ML-r2SCAN+rVV10 with HSE06 band edges gives N_S in PdIn2GeS4 (space group P1, #1) (defect formation energy minimized over growth conditions) (remark: further charges may be stable) a formation energy with Fermi level in mid gap of 2.61 eV.
ML-r2SCAN with hybrid band edges predicts that a-Hf0.6Sc0.4O1.8 in contact with GaN (remark: a learned potential made the glass; this method failed a lab check) has an electron barrier of 1.82 eV.